Estimates for ideal, clean interfaces

## Ccce AuSn4(001) on I4/mmm In(101)
ML-r²SCAN+rVV10 results
separation work: 1 J/m^2

## P213 CoSi(110) on Fm-3m LaP(100)
ML-r²SCAN+rVV10 results
remark: this method failed a lab check: work of separation
separation work: 1.7 J/m^2

## Pmmn CuTe(001) on P42/nmc Nb4O5(201)
ML-r²SCAN+rVV10 results
separation work: 0.8 J/m^2

## Fm-3m Ir(110) on P21/m ZrTe3(001)
ML-r²SCAN+rVV10 results
separation work: 2.1 J/m^2

## L12 TmIn3(100)/cubic ScPdSb(100)
ML-r²SCAN+rVV10 results
remark: this method failed a lab check: work of separation
separation work: 2.1 J/m^2

## orthorhombic V3B4(110)/tetragonal dicobalt boride (211)
ML-r²SCAN+rVV10 results
separation work: 4.3 J/m^2